bilayer MnAsSe3
functional: ML-r2SCAN+rVV10
remark: this method failed a lab check
work of adhesion (Wad): 0.287 J/m^2

bilayer TcO3Cl
functional: ML-r2SCAN+rVV10
remark: this method failed a lab check
work of adhesion (Wad): 0.227 J/m^2

two-layer LuI(OH)2
functional: ML-r2SCAN+rVV10
remark: this method failed a lab check
work of adhesion (Wad): 0.650 J/m^2

two-layer Cd2In2S5
functional: ML-r2SCAN+rVV10
remark: this method failed a lab check
work of adhesion (Wad): 0.463 J/m^2

bilayer PdSe2O6
functional: ML-r2SCAN+rVV10
remark: this method failed a lab check
work of adhesion (Wad): 0.397 J/m^2

two-layer SnAs2S6
functional: ML-r2SCAN+rVV10
remark: this method failed a lab check
work of adhesion (Wad): 0.250 J/m^2

bilayer InGeTe3
functional: ML-r2SCAN+rVV10
remark: this method failed a lab check
work of adhesion (Wad): 0.264 J/m^2

two-layer NaNb2I
functional: ML-r2SCAN+rVV10
remark: this method failed a lab check
work of adhesion (Wad): 0.333 J/m^2

bilayer CoSe
functional: ML-r2SCAN+rVV10
remark: this method failed a lab check
work of adhesion (Wad): 0.380 J/m^2

two-layer SeO2
functional: ML-r2SCAN+rVV10
remark: this method failed a lab check
work of adhesion (Wad): 0.340 J/m^2

two-layer KC2H3O3
functional: ML-r2SCAN+rVV10
remark: this method failed a lab check
work of adhesion (Wad): 0.223 J/m^2

two-layer AlSiSe3
functional: ML-r2SCAN+rVV10
remark: this method failed a lab check
work of adhesion (Wad): 0.246 J/m^2